Values estimated by a neural network for possibly hypothetical materials (not simulated directly)

| compound | symmetry | system | theory | remark | result |
|---|---|---|---|---|---|
| P63/mmc Be(0001)/F-43m AlAs(110) | - | - | ML-r2SCAN+rVV10 with HSE06 band edges | this method failed a lab check | n-type Schottky barrier height 0.54 eV |
| As2 Te3 | R3c | Te_As | ML-r2SCAN+rVV10 with HSE06 band edges | further charges may be stable | donor level (+1/0) above Ev 0.71 eV |